Surrogate-model predictions (not simulated directly).

| Formula | Symmetry | Theory | low-frequency dielectric constant |
|---|---|---|---|
| CuInGeSe4 | I-4 | ML-r²SCAN and r²SCAN+rVV10 | 11 |
| Al2CdTe4 | No. 121 | ML-DFT-r2SCAN | 10 |
| RbMgCl3 | Pm-3m | ML-r²SCAN+U and HSE06 | 8 |
| BaRhInO6 | P312 | ML-r²SCAN and HSE06 | 17 |
| As14Ba3CdSr6 | No. 98 | ML-DFT-r2SCAN | 18 |
| CuGeLuPb2S4Te3 | No. 31 | ML-r²SCAN and r²SCAN+rVV10 | 33 |
| CrFe3Mo2O12 | No. 4 | ML-r²SCAN+U, with HSE06's ε∞ | 16 |
| AsFO4V | No. 59 | ML-r²SCAN+U and HSE06 | 10 |
| Li6Zn13O16 | P-43n | ML-DFT-r2SCAN | 9 |
| Ba3O6Y2 | No. 55 | ML-DFT-r2SCAN | 21 |
| Co4Cs6F24Pt | No. 198 | ML-r²SCAN+U and HSE06 | 6.2 |
| AgSe2Tm | No. 119 | ML-r²SCAN and r²SCAN+rVV10 | 19 |